Surrogate-model predictions

Ba3SnO(111)/CdF2(111)
functional: surrogate r²SCAN+rVV10
remark: this method failed a lab check: work of separation
ideal work of separation (W_sep): 2.18 J/m^2

SnF3(110)/As2Se3(010)
functional: surrogate r²SCAN+rVV10
ideal work of separation (W_sep): 0.22 J/m^2

Pm-3m Ti3InN(100) on I4/mcm W2B(101)
functional: surrogate r²SCAN+rVV10
ideal work of separation (W_sep): 4.29 J/m^2

I41/amd ZrSiO4(100) on P3121 BaZnO2(10-10)
functional: surrogate r²SCAN+rVV10
ideal work of separation (W_sep): 1.73 J/m^2

Mg(0001)/MgO2H2(0001)
functional: surrogate r²SCAN+rVV10
remark: this method failed a lab check: work of separation
ideal work of separation (W_sep): 0.28 J/m^2

Ti2GaC(0001)/Pd4S(110)
functional: surrogate r²SCAN+rVV10
ideal work of separation (W_sep): 4.97 J/m^2

Ba2Nb5O9(001)/BiOF(001)
functional: surrogate r²SCAN+rVV10
remark: this method failed a lab check: work of separation
ideal work of separation (W_sep): 1.02 J/m^2

Mg(0001) on SiO2(111) (α-cristobalite structure)
functional: surrogate r²SCAN+rVV10
remark: this method failed a lab check: a work of adhesion's change between two substrates
separation work: 0.86 J/m^2

NiSi(001)/CaMg2Sb2(10-11)
functional: surrogate r²SCAN+rVV10
remark: this method failed a lab check: work of separation
ideal work of separation (W_sep): 1.16 J/m^2

MgO(100)/Ba2PdF6(100)
functional: surrogate r²SCAN+rVV10
ideal work of separation (W_sep): 0.91 J/m^2

MnO2(100)/Ba3TiS5(001)
functional: surrogate r²SCAN+rVV10
ideal work of separation (W_sep): 1.21 J/m^2

LaCu2(0001)/Ir4Si5(10-1)
functional: surrogate r²SCAN+rVV10
ideal work of separation (W_sep): 2.96 J/m^2

RuB2(110)/PrScO3(100)
functional: surrogate r²SCAN+rVV10
remark: this method failed a lab check: work of separation
ideal work of separation (W_sep): 2.04 J/m^2

Ni5Ge3(110)/LiTl(100)
functional: surrogate r²SCAN+rVV10
ideal work of separation (W_sep): 2.12 J/m^2

TiN(100)/Pb(100)
functional: surrogate r²SCAN+rVV10
ideal work of separation (W_sep): 0.78 J/m^2

MoP2(021)/Ag(110)
functional: surrogate r²SCAN+rVV10
ideal work of separation (W_sep): 1.79 J/m^2

Co2FeAl(100)/bcc W(110)
functional: surrogate r²SCAN+rVV10
ideal work of separation (W_sep): 5.18 J/m^2

Ti3AlN(110)/LiTl(110)
functional: surrogate r²SCAN+rVV10
ideal work of separation (W_sep): 2.23 J/m^2

LaMg2(100)/TiGe2(010)
functional: surrogate r²SCAN+rVV10
ideal work of separation (W_sep): 2.24 J/m^2

Cu2GeTe3(121)/MnPt(101)
functional: surrogate r²SCAN+rVV10
ideal work of separation (W_sep): 1.62 J/m^2

Fd-3m LaNi2(111) on P63/mmc CaIn2P2(0001)
functional: surrogate r²SCAN+rVV10
remark: this method failed a lab check: work of separation
ideal work of separation (W_sep): 2.08 J/m^2

Al(100)/SiSe2(100)
functional: surrogate r²SCAN+rVV10
remark: this method failed a lab check: work of separation
ideal work of separation (W_sep): 0.22 J/m^2

RbPrSe2(10-11)/AgBr(100)
functional: surrogate r²SCAN+rVV10
ideal work of separation (W_sep): 0.49 J/m^2

Al(111) on a PtSi(210) substrate
functional: surrogate r²SCAN+rVV10
remark: this method has passed no lab check, and failed one on pairs that react
separation work: 2.33 J/m^2